1. a-SiO2–CaO–TiO2 (76 mol% SiO2, 16 mol% CaO, 8 mol% TiO2): ML-r2SCAN+rVV10 (remark: a learned potential made the glass) mass per unit volume 2.49 g/cm³
2. a-Si0.61Zn0.26Ba0.13O0.94N0.44: ML-r2SCAN+rVV10 (remark: a learned potential made the glass) mass per unit volume 3.68 g/cm³
3. a-Ga32Ge10Se58 (at.%): ML-r2SCAN+rVV10 (remark: a learned potential made the glass) mass per unit volume 4.75 g/cm³
4. a-Co59B19P22 (at.%): ML-r²SCAN (remark: a learned potential made the glass) mass per unit volume 7.29 g/cm³
5. W82Ni15Ta3 amorphous alloy (at.%): ML-r²SCAN (remark: a learned potential made the glass) mass per unit volume 16.65 g/cm³
6. a-Ga13Ge44Sb43 (at.%): ML-r2SCAN+rVV10 (remark: a learned potential made the glass) mass per unit volume 5.71 g/cm³
7. amorphous Zr83Ga9Sc8 oxide: ML-r2SCAN+rVV10 (remark: a learned potential made the glass) mass per unit volume 5.38 g/cm³
8. amorphous Zn45Sb15Te31Se9: ML-r2SCAN+rVV10 (remark: a learned potential made the glass) mass per unit volume 5.54 g/cm³
9. a-HfO2–TiO2–Y2O3 (50 mol% HfO2, 41.3 mol% TiO2, 8.7 mol% Y2O3): ML-r2SCAN+rVV10 (remark: a learned potential made the glass) mass per unit volume 6.83 g/cm³
10. a-Ti49As9Se20S22 (at.%): ML-r2SCAN+rVV10 (remark: a learned potential made the glass) mass per unit volume 4.52 g/cm³
11. a-HfO2–ZrO2–La2O3 (50.3 mol% HfO2, 45 mol% ZrO2, 4.7 mol% La2O3): ML-r2SCAN+rVV10 (remark: a learned potential made the glass) mass per unit volume 7.45 g/cm³
12. a-Ta2O5–SrO–Al2O3 (39.8 mol% Ta2O5, 49.6 mol% SrO, 10.5 mol% Al2O3): ML-r2SCAN+rVV10 (remark: a learned potential made the glass) mass per unit volume 6.36 g/cm³